Machine-learning estimates for possibly hypothetical materials (not calculations).

(331)-oriented MnCuRhSn surface (space group F$\bar{4}$3m, no. 216) by ML-r²SCAN → γ$_{surf}$ 1.35 J m-2